Surrogate-model predictions for known or invented materials (not first-principles results).

When Ir(001)/GaN(11−20) is calculated with ML-r2SCAN+rVV10 with HSE06 band edges, the electron barrier is 1.52 eV.
We ran ML-r2SCAN+rVV10 with HSE06 band edges on Cu3Au(111) on Nb2O5(111) (B-type pentoxide structure) and found that its electron barrier is 0.56 eV.
We ran ML-r2SCAN+rVV10 with HSE06 band edges on V(110)/LiNbO3(11−20) and found that its electron barrier is 0.71 eV.
When AgMg(110)/baddeleyite-type ZrO2(−111) is calculated with ML-r2SCAN+rVV10 with HSE06 band edges, the electron barrier is 0.99 eV.